Surrogate-model predictions

{"formula": "tetragonal NbAs (001)/hexagonal InN (101̄0) junction", "xc": "ML-r2SCAN+rVV10", "remark": "this method failed a lab check: work of separation", "work of separation W_sep [J m⁻²]": 3.4}